Estimates, from a fitted model

Table. ML-estimated formation enthalpy [eV atom⁻¹].
SmMn2C2: -0.35
YbAl [Cmcm]: -0.41
Na4SeO5: -1.67
MgPbO3: -1.82
Sc2Pd: -0.69
AgS2: -0.09
PdZn6: -0.27
B6Os23: -0.06
Au2Na3: -0.27
Pr2Ti2O7 (praseodymium titanate) [Fd-3m]: -3.62
EuGeF6 [R-3]: -3.31
Bi2SiSe5: -0.39
NdS2H [Pmn2_1]: -1.60
LiAl2O4: -3.12
Li3Ce3DySb5: -1.07
RbLiI2: -1.56
CsNaO: -1.33
Cs2W2O7 (cesium ditungstate): -2.32
HfAlZn2: -0.40
KDy3S3Br4: -2.19
Nb5Ni3: -0.17
HoCr4Cu8: 0.01
Ge6H2S13: -0.40
Nb3In2: -0.10